| Formula | Space group | Case | Functional | Result |
|---|---|---|---|---|
| FeSrO₃ | Pm-3m, #221 | neutral missing oxygen atom, O-rich chemical potentials | ML-r2SCAN | ΔEf 0.7 eV |
| MoTa₅C₄ | P4mm, #99 | - | ML-r2SCAN | shear modulus G 182 GPa |